Estimates, from a fitted model

Columns: ML-estimated band gap [eV]; ML-estimated high-frequency dielectric constant; ML-estimated Debye temperature [K]; ML-estimated total thermal conductivity [W/(cm K)]; ML-estimated bulk modulus [GPa]
K0.5Cs0.5GdZnTe3 | 2.03 6.6 150 0.0076 21.2
Ga1.4Ir0.6BiAs3.5 | 0.47 20.4 257 0.0170 81
Ba2SnTe4.5Se0.5 | 0.82 7.9 161 0.00442 26.9
In2Te2S | 1.31 7.6 169 0.0084 26.5
Bi0.8Sc0.2RhO3 (Pnma) | 1.16 8.7 369 0.0251 169
CsCd4In5S12 | 2.40 5.7 213 0.0135 45.4
Cs3Bi0.67Sb1.33Br9 (P-3m1) | 2.42 4.46 127 0.00256 13.5
SrPtSnSe4 | 1.29 7.8 186 0.0079 35.6
La0.75Ce0.25As2BiO8 | 3.89 4.10 358 0.0188 111
InAuBr3 | 2.60 4.39 108 0.00478 14.3
LiCdAs3O8 | 4.28 3.28 339 0.0182 60
Tl2SnGa0.5Bi1.5Se6 | 0.77 12.0 153 0.00364 28.9
LiGa2AgTe4 | 1.60 7.4 190 0.0145 36.5
BaLi2SnTe4 | 1.14 6.6 164 0.0111 23.7
Na0.5Pb1.75GeS3.2Se0.8 | 1.84 7.8 190 0.0052 32.1
Li0.92LuS2Cu0.08 | 2.87 5.3 301 0.0198 58
LuSbWO6 | 3.19 4.87 320 0.0192 100
SnS0.74Te0.26 | 0.80 17.6 202 0.0075 35.7
CuC2Br3N | 2.55 3.63 148 0.0129 11.1
Sr2Zn3CuP4 | 1.46 9.7 348 0.0293 66
orthorhombic Ba2HgSe1.5Te1.5 (Pnma, no. 62) | 1.60 7.0 162 0.0051 34.4
Ag2MgSnS4 | 2.17 5.4 226 0.0090 51
Zn3Cr2SiGe3O14 | 3.43 3.53 528 0.0281 160
Si0.1Zr0.9As2O7 | 5.15 3.05 422 0.0445 69